KAs3S5 [P2_1/c]
functional: ML-r²SCAN+rVV10
static dielectric constant: 12.5